Estimates for ideal, clean interfaces

Task: estimate the ML-estimated r2SCAN+rVV10 result for nickel(111)/lithium metasilicate (100) (remark: this method failed a lab check: a work of adhesion's change between two substrates).
Answer: work of separation 0.63 J/m2

Q: What does ML-estimated r2SCAN+rVV10 give for a film of cubic NbRh3(111) on hexagonal yttrium disilicide (10-10)?
A: The work of separation is 3.89 J/m2.

Q: What does ML-estimated r2SCAN+rVV10 give for a film of cubic silicon(111) on tetragonal neodymium oxychloride (001)?
A: The work of separation is 0.57 J/m2.

Q: What does ML-estimated r2SCAN+rVV10 give for a film of hexagonal tantalum diboride (0001) on orthorhombic palladium monogermanide (011)?
A: The work of separation is 3.42 J/m2.

Task: estimate the ML-estimated r2SCAN+rVV10 result for a film of orthorhombic magnesium tetraboride (001) on hexagonal beryllium oxide (10-10).
Answer: work of separation 1.38 J/m2

Q: What does ML-estimated r2SCAN+rVV10 give for R-3m MoB2(10-14) on Pnma CoB(001)?
A: The work of separation is 4.38 J/m2.

Task: estimate the ML-estimated r2SCAN+rVV10 result for a film of tetragonal SrGa4(112) on cubic PrMg(100).
Answer: work of separation 1.95 J/m2

Task: estimate the ML-estimated r2SCAN+rVV10 result for a film of titanium disilicide (010) [Fddd] on rhombohedral Sb2Te2Se(0001) (remark: this method failed a lab check: work of separation).
Answer: work of separation 0.69 J/m2

Q: What does ML-estimated r2SCAN+rVV10 give for Pm-3m TmMg(100) on Pm-3m HoRh(110)?
A: The work of separation is 2.55 J/m2.

Q: What does ML-estimated r2SCAN+rVV10 give for a film of tetragonal AlInAs2(100) [zincblende (110)] on cubic copper tantalum telluride (100)?
A: The work of separation is 0.47 J/m2.

Q: What does ML-estimated r2SCAN+rVV10 give for a film of cubic neodymium monosulfide (100) on rhombohedral nickel subsulfide (10-11)?
A: The work of separation is 1.91 J/m2.

Task: estimate the ML-estimated r2SCAN+rVV10 result for a film of cubic HoRh(110) on cubic Cu3Au(110).
Answer: work of separation 3.05 J/m2

Task: estimate the ML-estimated r2SCAN+rVV10 result for calcium(001)/PdCoO2(01−11) (remark: this method has passed no lab check, and failed one on pairs that react).
Answer: work of separation 3.28 J/m2

Q: What does ML-estimated r2SCAN+rVV10 give for a film of trigonal silicon ditelluride (01-11) on hexagonal LaGa2(0001)?
A: The work of separation is 2.26 J/m2.

Task: estimate the ML-estimated r2SCAN+rVV10 result for a film of hexagonal Ti2GaN(10-10) on tetragonal HgCdTe2(112) [zincblende (110)] (remark: this method failed a lab check: work of separation).
Answer: work of separation 1.07 J/m2

Q: What does ML-estimated r2SCAN+rVV10 give for Fd-3m LiZn(110) on F-43m InP(100) (remark: this method failed a lab check: work of separation)?
A: The work of separation is 1.86 J/m2.

Q: What does ML-estimated r2SCAN+rVV10 give for a film of cubic zinc sulfide (100) on tetragonal PrSF(001)?
A: The work of separation is 0.95 J/m2.

Q: What does ML-estimated r2SCAN+rVV10 give for a film of tetragonal tin(110) on hexagonal Ti2GaC(0001)?
A: The work of separation is 3.36 J/m2.

Q: What does ML-estimated r2SCAN+rVV10 give for a film of orthorhombic yttrium monosilicide (010) on hexagonal Y5Si3(0001)?
A: The work of separation is 1.87 J/m2.

Task: estimate the ML-estimated r2SCAN+rVV10 result for cadmium(0001)/bismuth oxide (−101) (remark: this method failed a lab check: a work of adhesion's change between two substrates).
Answer: work of separation 0.57 J/m2

Q: What does ML-estimated r2SCAN+rVV10 give for a film of orthorhombic iridium monosilicide (010) on orthorhombic Li2PdO2(001) (remark: this method failed a lab check: work of separation)?
A: The work of separation is 0.97 J/m2.

Q: What does ML-estimated r2SCAN+rVV10 give for a film of cubic zirconium dodecaboride (111) on rhombohedral thallium(I) oxide (0001) (remark: this method failed a lab check: work of separation)?
A: The work of separation is 0.8 J/m2.

Q: What does ML-estimated r2SCAN+rVV10 give for a film of cubic indium phosphide (110) on cubic LiAlGe(110)?
A: The work of separation is 1.82 J/m2.

Task: estimate the ML-estimated r2SCAN+rVV10 result for P4/mmm TiAlN2(001) [rock salt (100)] on P63/mmc ScTe(10-11).
Answer: work of separation 1.41 J/m2